At the ML-DFT (r2SCAN) level, Eu2SrTaO6 in C2/m shows a binding energy per atom relative to free atoms (SOC included) of 6.4 eV atom⁻¹.
According to ML-r2SCAN+rVV10, CaTe₃ in P4/mmm has a binding energy per atom relative to free atoms (SOC included) of 3.0 eV atom⁻¹.
According to ML-r2SCAN+rVV10, VS4I in C2/c has a binding energy per atom relative to free atoms (SOC included) of 3.6 eV atom⁻¹.
At the ML-DFT (r2SCAN) level, PtSr₂Ba in Cc shows a binding energy per atom relative to free atoms (SOC included) of 3.2 eV atom⁻¹.